Note: every value here is a machine-learned estimate of the named method's result; none was calculated or measured. Some random noise has been added.

Note that the ML-estimated r2SCAN bulk-to-interface transfer energy (dopant energy at the best interface site minus that in the semiconductor) for the a-Al0.6Nd0.4O1.5/Si(100) interface with a substitutional selenium atom (remark: an idealized interface; a learned potential made the glass) is -1.0 eV.
Modelling Pt on Si(111) with the carbon interstitial at the interface (remark: an idealized interface) with ML-estimated r2SCAN, one finds that the minimum segregation energy (interface minus semiconductor interior, at the most favourable site) is -3.4 eV.
For the a-Ta0.7La0.3O2.2/Si(100) interface with an extra oxygen atom between lattice sites (remark: an idealized interface; a learned potential made the glass), we find the ML-estimated r2SCAN interfacial dopant segregation energy to be about -1.0 eV.
The ML-estimated r2SCAN data give the segregation energy per atom (most stable interface position minus a position inside the semiconductor) for the Zn_Si substitutional defect at the interface of BaGe6 on Si(110) (remark: an idealized interface) as -1.11 eV.
For the dopant segregation energy (best interface site relative to the semiconductor interior, negative if the interface is preferred) for the Bi_Si substitutional defect at the interface that Si(100) forms with CaPb3 (remark: an idealized interface), the ML-estimated r2SCAN value is -1.76 eV.
For the silicon-on-Ge substitution where LaPt2 meets Ge(111) (remark: an idealized interface), ML-estimated r2SCAN gives the bulk-to-interface transfer energy (dopant energy at the best interface site minus that in the semiconductor) as -0.6 eV.
Entry for the carbon-on-Si substitution at the interface that Si(110) forms with HfN (rock salt) (remark: an idealized interface): ML-estimated r2SCAN segregation energy (dopant energy at the best interface site minus that inside the semiconductor) = -0.3 eV.
ML-estimated r2SCAN puts the segregation energy (minimum dopant energy over interface sites minus its energy within the semiconductor) for interstitial nickel at the Si(100) face beneath a layer of ScIn3 (relaxed from COD 1539387) (remark: an idealized interface) at -1.8 eV.
Property: interfacial segregation energy; system: an interface between NbIr and SiGe(100) containing indium occupying one Si site (remark: an idealized interface); ML-estimated r2SCAN value: about -1.02 eV.
We report the ML-estimated r2SCAN interface segregation energy (referenced to the dopant inside the semiconductor, negative if the best interface site attracts it) for arsenic on a host lattice site at the interface of Si(100) with an overlayer of Ni3Sb (relaxed from COD 1537947) (remark: an idealized interface) as -0.75 eV.
ML-estimated r2SCAN puts the segregation energy per dopant atom for interstitial nickel at the junction of Hf5Si3 and Ge(100) (remark: an idealized interface) at -1.6 eV.
The segregation energy (best interface site versus semiconductor bulk, negative values favour pile-up) obtained with ML-estimated r2SCAN for the LaGe/SiGe(100) interface with the tungsten interstitial (remark: an idealized interface) is -1.76 eV.
